Si(110) covered by TiAl₂, with segregated Li by ML-r2SCAN with HSE06 band edges (remark: this method failed a lab check) => electron barrier 0.28 eV
Bi₃SiTe₆ (2L) by ML-r2SCAN+rVV10 (remark: this method failed a lab check) => work of separation 0.298 J/m²
CoBiSb (space group Pbcm) by ML-r2SCAN+rVV10 => predicted band gap 0.00 eV
Pd(111)/TiC(001) interface by ML-r2SCAN+rVV10 (remark: this method failed a lab check) => work of separation 3.21 J/m²
MgB2 on BP(001) by ML-r2SCAN with HSE06 band edges (remark: this method failed a lab check) => electron barrier 1.00 eV
1L MoSSe (S side down) supported on PdTe₂ by ML-r2SCAN+rVV10 with HSE06 band edges (remark: this method failed a lab check) => electron barrier 0.49 eV
Co₂HfSnO₆ (space group Pna2₁) by ML-r2SCAN+U => mean linear thermal expansion at 300 K 6.7 ppm/K
Al4GeO8 (space group C2/m), interstitial Sb by an ML model of the study of a defect (r2SCAN, against HSE06's band edges) (remark: further charges may be stable) => defect's formation energy in mid-gap, under the growth that favours it 4.39 eV
Al₀.₂₅Ga₀.₇₅As₀.₆₈₇₅P₀.₃₁₂₅/AlAs heterostructure on a (110) Ge substrate by ML-HSE06 + SOC (remark: this method failed a lab check) => hole barrier from the first layer into the second 0.34 eV
Sr₉In₃N₂ (space group P3̄m1) by ML-r2SCAN => bulk modulus 29.7 GPa
Hf₂Ti₃NbZnFe₉ (space group Cmc2₁) by ML-r2SCAN => shear modulus 75 GPa
Cu₃Au(111)/CaMoO₄(001) interface by ML-r2SCAN+rVV10 with HSE06 band edges => electron barrier 0.68 eV
1L WSi₂N₄ supported on NiTe₂ by ML-r2SCAN+rVV10 => unrelaxed work of separation 0.28 J/m²
K(110)/LiCl(001) interface by ML-r2SCAN+rVV10 (remark: this method failed a lab check) => work of separation 0.19 J/m²
BaO (space group P4/nmm) by ML-r2SCAN and r2SCAN+rVV10 => static permittivity 30.5
Sb₃Re–a-HfO₂ interface by ML-r2SCAN (remark: a learned potential made the glass) => unrelaxed work of separation 0.22 J/m²